Predictions of a model fitted to DFT for possibly hypothetical materials

We ran ML-HSE on LuAgC2O6 (space group C2/c, monoclinic) and found that its me* is 0.74 m_0.
We ran ML-RPBE on the NbCaGe (100) surface (space group P4/nmm, tetragonal) and found that its Ead of S using RPBE is -3.18 eV.
When amorphous silicon lutetium oxynitride (Si0.93Lu0.07O1.454N0.341) is calculated with ML-r²SCAN+rVV10 (remark: a learned potential made the glass), the energy of formation from the elements is -2.58 eV/atom.
We ran ML-HSE06 + SOC on the junction between Ga0.5Al0.5N and Ga0.625In0.375N, (0001) orientation, at the in-plane lattice constant of In0.375Al0.625N (remark: this method failed a lab check) and found that its CBO (second layer − the first layer) is -1.31 eV.
We ran ML-r²SCAN on zinc gallium oxide (space group Fd-3m, cubic) and found that its high-frequency dielectric constant is 3.82.
When the point defect N_Ge in SnGe5Si (space group P222_1, orthorhombic) (under the most favorable growth conditions for the defect) is calculated with ML-r²SCAN with HSE06 band edges (remark: further charges may be stable), the defect formation energy at mid-gap is 3.51 eV.
We ran ML-DD-RSH-CAM on Li on Zn's site in ZnAs2O4 (space group P21/c) (remark: further charges may be stable) and found that its (0/-) CTL above the VBM is 1.69 eV.
We ran ML-r²SCAN+rVV10 on Rb18Br19 (space group P-1) and found that its ΔHf is -1.94 eV/atom.
When Pm-3m BaZrO3(110) on I41/a BaWO4(001) is calculated with ML-r²SCAN+rVV10 with HSE06 band edges, the VBO (film − the substrate) is 1.28 eV.
When NaNbO3/PbSnO3 on Ba0.5Pb0.5TiO3(001) is calculated with an ML model of a dielectric-dependent hybrid + SOC (remark: this method failed a lab check), the CBO (second layer − the first layer) is 0.41 eV.
We ran ML-r²SCAN with HSE06's shift on amorphous SiGeOx (Si:Ge = 83:17) (remark: a learned potential made the glass; this method failed a lab check) and found that its estimated optical gap E_opt from Tauc extrapolation is 6.29 eV.
When Pu2NpRb2Se6 (space group C2/m, monoclinic) is calculated with ML-HSE, the estimated E_gap is 1.66 eV.
We ran ML-r²SCAN+rVV10 on the C5H8N2O (011) surface (space group P-1, triclinic) and found that its valence band maximum below the vacuum level is 5.60 eV.
We ran ML-r²SCAN with HSE06 band edges on the TiPt8/GaP(110) metal-semiconductor junction (remark: this method failed a lab check) and found that its barrier height ΦBn is 1.26 eV.
When the point defect H_i in MoMg3N4 (space group Pmn2_1, orthorhombic) is calculated with ML-DD-RSH-CAM (remark: further charges may be stable), the (0/-) CTL above the VBM is 3.93 eV.
When amorphous Si46Al41Ti13 oxynitride with 21% N is calculated with an ML model of a learned potential, the density (d) is 2.78 g/cc.
We ran ML-r²SCAN on amorphous Ta74N16H10 at 2.348 g/cm³ (remark: a learned potential made the glass) and found that its low-frequency dielectric constant is 17.6.
When the Rh8Bi3Zr34N31 (001) surface (space group P-4m2, tetragonal) is calculated with an ML model of the study of adsorption in HSE06+D4 (starting from r²SCAN's structures), the HSE06-D4 adsorption energy of OH is 0.28 eV.
We ran ML-r²SCAN on Mg2Y on ZnO(000-1) and found that its areal energy density of the interface is -6.97 J/m².
We ran ML-r²SCAN+U on Re8MnK21F48 (space group P1, triclinic) and found that its bulk modulus B0 is 26.2 GPa.
When amorphous Mg0.52Ta0.48O1.72 is calculated with ML-r²SCAN+rVV10 (remark: a learned potential made the glass), the Young's modulus of elasticity is 113 GPa.
When amorphous Fe0.53Co0.28P0.13B0.06 is calculated with ML-r²SCAN (remark: a learned potential made the glass), the energy of formation from the elements is -0.06 eV/atom.
We ran ML-r²SCAN on Pt6Pd8NiCu (space group Fm-3m, cubic) and found that its ΔHf is -0.05 eV/atom.
We ran ML-r²SCAN on Gd2O2S (space group P63/mmc) (at 300 K) and found that its κL (isotopically pure) is 13.9 W/m·K.